# Learned estimates of DFT results for possibly hypothetical materials (not first-principles results)

Calculations on RaGa₂GeS₆ (P1, triclinic) with ML-r2SCAN shifted to the HSE06 gap yield an optical anisotropy Δn (589 nm) of 0.054. With ML-r2SCAN+U shifted to the HSE06 gap, we obtain for Ag₂VF₆ (P4₂/mnm, tetragonal) an optical anisotropy Δn (589 nm) of 0.039.